ML-DFT-r2SCAN predicts that YCu2 on GaAs(001) has an interface energy E_int of -0.92 J m-2.

ML-r2SCAN+rVV10 with HSE06 band edges predicts that the WSi2(110)/ML PtTe2 junction (remark: this method failed a lab check) has an n-type Schottky barrier of 0.83 eV.

ML-DFT-r2SCAN predicts that ferroelectric thiourea (CH4N2S) has a clamped-ion permittivity ε∞ computed with the r2SCAN functional of 2.94.

ML-r2SCAN+rVV10 gives 2L-KSe3H3O3 (remark: this method failed a lab check) a work of separation W_sep of 0.389 J m-2.

ML-r2SCAN with hybrid band edges predicts that amorphous Zr0.6Al0.4O1.54N0.17 on 4H-SiC (remark: a learned potential made the glass; this method failed a lab check) has a conduction-edge offset (insulator relative to the semiconductor) of 0.41 eV.

an ML model of a learned potential predicts that amorphous As91Sr9 oxynitride with 22% N has a mass density ρm of 4.04 g/cm3.

ML-DFT-r2SCAN predicts that Ba4PdO6 in R-3c (remark: without LO-TO splitting) has a highest-frequency Γ mode without LO–TO splitting of 495 cm⁻¹.

ML-r2SCAN+rVV10 with HSE06 band edges gives a substitutional lithium impurity at the calcium site (Li_Ca) in Ca5Sn2As6 in Pbam (in the growth that favours it most) (remark: further charges may be stable) an energy of defect formation with the Fermi level at the gap centre of 0.29 eV.

ML-DFT-r2SCAN gives ordered Cd0.75Zn0.25Sc2Se4 in P-4m2 an estimated band gap Eg of 0.97 eV.

ML-r2SCAN+rVV10 gives amorphous Te0.65Se0.31As0.04 (remark: a learned potential made the glass) an elastic modulus (E) of 17.6 GPa.

ML-r2SCAN+rVV10 predicts that LaTa2As5 in P3 has an estimated band gap Eg of 0.00 eV.

ML-DFT-HSE06 gives Li2RaTiTe4 in I-42m an estimated band gap Eg of 1.61 eV.